Estimates for ideal, clean interfaces

compound & method & remark & result \\
\hline
Pnnm Zr2Se(010) on R-3m YOF(01-12) & estimated r²SCAN+rVV10 & this method failed a lab check: work of separation & ideal work of separation (W$_{sep}$) 1.54 J m⁻² \\
I$\bar{4}$ Zr$_{3}$Te(110) grown on Fm$\bar{3}$m Ba$_{2}$MgWO$_{6}$(110) & estimated r²SCAN+rVV10 & this method failed a lab check: work of separation & ideal work of separation (W$_{sep}$) 2.33 J m⁻² \\
P$\bar{6}$2m TaN(10$\bar{1}$0) grown on Fm$\bar{3}$m SrO(100) & estimated r²SCAN+rVV10 & this method failed a lab check: work of separation & ideal work of separation (W$_{sep}$) 1.9 J m⁻² \\
Fd$\bar{3}$m Bi$_{2}$Ru$_{2}$O$_{7}$(100) grown on Fd$\bar{3}$m MgCu$_{2}$(100) & estimated r²SCAN+rVV10 & - & ideal work of separation (W$_{sep}$) 3.29 J m⁻² \\
B-terminated aluminium diboride-type YB$_{2}$(0001) covered by Al$_{3}$Sc(111) & estimated r²SCAN+rVV10 & this method has passed no lab check, and failed one on pairs that react & separation work 4.34 J m⁻² \\
R$\bar{3}$c Ga$_{2}$O$_{3}$(01$\bar{1}$2) grown on Pnma NdBO$_{3}$(100) & estimated r²SCAN+rVV10 & - & ideal work of separation (W$_{sep}$) 1.54 J m⁻² \\
R$\bar{3}$m Ba$_{3}$As$_{2}$O$_{8}$(0001) grown on R$\bar{3}$c Ga$_{2}$O$_{3}$(0001) & estimated r²SCAN+rVV10 & - & ideal work of separation (W$_{sep}$) 1.3 J m⁻² \\
Fm$\bar{3}$m Ag(100) grown on P4$_{2}$/mnm MgTa$_{2}$O$_{6}$(100) & estimated r²SCAN+rVV10 & this method failed a lab check: work of separation & ideal work of separation (W$_{sep}$) 0.59 J m⁻² \\
Pna21 BiInO3(100) on P-43m Cu3TaSe4(110) & estimated r²SCAN+rVV10 & - & ideal work of separation (W$_{sep}$) 0.86 J m⁻² \\
tugarinovite-type WO$_{2}$(100) covered by Sb(0001) & estimated r²SCAN+rVV10 & this method has passed no lab check, and failed one on pairs that react & separation work 0.72 J m⁻² \\
P6$_{4}$22 TaSi$_{2}$(0001) grown on P6$_{3}$/mmc Li$_{3}$P(0001) & estimated r²SCAN+rVV10 & this method failed a lab check: work of separation & ideal work of separation (W$_{sep}$) 1.07 J m⁻² \\
Pa$\bar{3}$ PdSb$_{2}$(110) grown on Immm Nb$_{3}$B$_{4}$(001) & estimated r²SCAN+rVV10 & - & ideal work of separation (W$_{sep}$) 3.14 J m⁻² \\
P$\bar{4}$2$_{1}$c Pd$_{4}$S(001) grown on Fm$\bar{3}$m Ni(100) & estimated r²SCAN+rVV10 & - & ideal work of separation (W$_{sep}$) 3.65 J m⁻² \\
Fd-3m LaNi2(100) on Pm-3m ScAl3(100) & estimated r²SCAN+rVV10 & - & ideal work of separation (W$_{sep}$) 2.97 J m⁻² \\
rock salt-type NbC(110) covered by NiAl(110) & estimated r²SCAN+rVV10 & this method has passed no lab check, and failed one on pairs that react & separation work 3.33 J m⁻² \\
Fm$\bar{3}$m RbCl(100) grown on Fm$\bar{3}$m MnS(100) & estimated r²SCAN+rVV10 & - & ideal work of separation (W$_{sep}$) 0.32 J m⁻² \\